Estimated by a model fitted to DFT

Hf(0001)/Sb2O3(100) by ML-estimated r2SCAN+rVV10 (remark: this method failed a lab check: a work of adhesion's change between two substrates) => reversible work per unit area to separate the interface into two free surfaces 1.3 J m-2
P63/mmc V2AlC(0001) on Fm-3m CaF2(111) by ML-estimated r2SCAN+rVV10 (remark: this method failed a lab check: work of separation) => work per unit area to separate the interface into two free surfaces 0.6 J m-2
CuSe2(010)/Pd7Se4(010) interface by ML-estimated r2SCAN+rVV10 => work per unit area to separate the interface into two free surfaces 1.3 J m-2
ZrGe(110)/Pd4Se(110) interface by ML-estimated r2SCAN+rVV10 => work per unit area to separate the interface into two free surfaces 3.6 J m-2
I-42d CuAlTe2(001) on P3121 Te(10-10) by ML-estimated r2SCAN+rVV10 => work per unit area to separate the interface into two free surfaces 0.6 J m-2
V(100)/BaGeF6(11-20) interface by ML-estimated r2SCAN+rVV10 (remark: this method failed a lab check: work of separation) => work per unit area to separate the interface into two free surfaces 1 J m-2
P63/mmc Ti2InN(10-10) on P63/mmc Os(0001) by ML-estimated r2SCAN+rVV10 => work per unit area to separate the interface into two free surfaces 2.7 J m-2
CuSbS2(001)/Ba2ZnO3(001) interface by ML-estimated r2SCAN+rVV10 => work per unit area to separate the interface into two free surfaces 0.8 J m-2
bcc W(100)/perovskite CaSnO3(001) interface by ML-estimated r2SCAN+rVV10 (remark: this method failed a lab check: work of separation) => work per unit area to separate the interface into two free surfaces 3.7 J m-2
Ag(110)/Ba2TiO4(010) interface by ML-estimated r2SCAN+rVV10 (remark: this method failed a lab check: work of separation) => work per unit area to separate the interface into two free surfaces 0.6 J m-2
Fd-3m HfMo2(100) on C2/c Y2MoO6(100) by ML-estimated r2SCAN+rVV10 (remark: this method failed a lab check: work of separation) => work per unit area to separate the interface into two free surfaces 3.4 J m-2
YP(100)/FeAs2(101) interface by ML-estimated r2SCAN+rVV10 (remark: this method failed a lab check: work of separation) => work per unit area to separate the interface into two free surfaces 1.2 J m-2
P63/mmc Ti2AlN(0001) on I4/mmm Gd2BiO2(103) by ML-estimated r2SCAN+rVV10 => work per unit area to separate the interface into two free surfaces 3.2 J m-2
Sr3BiN(110)/CdF2(110) interface by ML-estimated r2SCAN+rVV10 => work per unit area to separate the interface into two free surfaces 1.7 J m-2
Pm-3m FeCo(110) on F-43m GaAs(111)B by ML-estimated r2SCAN+rVV10 (remark: this method failed a lab check: work of separation) => work per unit area to separate the interface into two free surfaces 2.6 J m-2
P-62m Pt2Ge(10-11) on I41md NbAs(001) by ML-estimated r2SCAN+rVV10 => work per unit area to separate the interface into two free surfaces 4 J m-2
P-3m1 ZrTe2(0001) on P21/c Ba3As14(010) by ML-estimated r2SCAN+rVV10 (remark: this method failed a lab check: work of separation) => work per unit area to separate the interface into two free surfaces 0.2 J m-2
RbNdS2(10-14)/BaMgF4(010) interface by ML-estimated r2SCAN+rVV10 => work per unit area to separate the interface into two free surfaces 0.7 J m-2
MgPd(111)/Ge(110) interface by ML-estimated r2SCAN+rVV10 (remark: this method failed a lab check: work of separation) => work per unit area to separate the interface into two free surfaces 2.3 J m-2
Ni(001)/diamond-type C(001) by ML-estimated r2SCAN+rVV10 (remark: this method failed its lab check) => reversible work per unit area to separate the interface into two free surfaces 3.7 J m-2
P63/mmc Ti2GaN(0001) on P63/mmc WS2(0001) by ML-estimated r2SCAN+rVV10 (remark: this method failed a lab check: work of separation) => work per unit area to separate the interface into two free surfaces 1.8 J m-2
AlN(11-20)/ZnO(11-20) interface by ML-estimated r2SCAN+rVV10 => work per unit area to separate the interface into two free surfaces 4 J m-2
Im-3m Li(100) on Fm-3m Co2MnAl(100) by ML-estimated r2SCAN+rVV10 => work per unit area to separate the interface into two free surfaces 2.4 J m-2
Ti5Te4(110)/V3B2(100) interface by ML-estimated r2SCAN+rVV10 => work per unit area to separate the interface into two free surfaces 2.2 J m-2